Values estimated by a neural network (not calculations):

| formula | symmetry | functional | enthalpy of formation [eV atom⁻¹] |
|---|---|---|---|
| PbTeO₃ | P2₁, no. 4 | ML-DFT-HSE06 | -1.1 |